Surrogate-model predictions

ML-predicted r2SCAN+rVV10 run on LuIr2(110) (Fd-3m)/WB2(0001) (P6_3/mmc) stack finished: work of separation = 5.43 J/m²
ML-predicted r2SCAN+rVV10 run on F-43m HfPdSn(100) on I-43m Ca4Al6O13(100) finished: work of separation = 1.27 J/m²
ML-predicted r2SCAN+rVV10 run on NiSb(0001) (P6_3/mmc)/Ti5Se4(110) (I4/m) stack finished: work of separation = 1.92 J/m²
ML-predicted r2SCAN+rVV10 run on P21/m HfS3(001) on R-3m LaSb5O12(10-14) finished: work of separation = 0.2 J/m²
ML-predicted r2SCAN+rVV10 run on LaCuOSe(101) (P4/nmm)/CaMg2Sb2(0001) (P-3m1) stack finished: work of separation = 0.94 J/m²
ML-predicted r2SCAN+rVV10 run on Pm-3m Ni3Ge(110) on Immm LiC(011) (remark: this method failed a lab check: work of separation) finished: work of separation = 2.48 J/m²
ML-predicted r2SCAN+rVV10 run on TaO2(100) (P4_2/mnm)/La3TaO7(110) (Cmcm) stack (remark: this method failed a lab check: work of separation) finished: work of separation = 1.82 J/m²
ML-predicted r2SCAN+rVV10 run on TaS2(0001) (P6_3/mmc)/GaAs(110) (F-43m) stack (remark: this method failed a lab check: work of separation) finished: work of separation = 0.3 J/m²